Estimated by a model fitted to DFT

zinc sulfide (110) [F-43m]/barium tungstate (001) [I4$_{1}$/a]
functional: ML-estimated r2SCAN+rVV10
work of separation: 0.46 J/m²

Fd-3m YNi2(110) on P42/n Ag4SiO4(111)
functional: ML-estimated r2SCAN+rVV10
remark: this method failed a lab check: work of separation
work of separation: 3.26 J/m²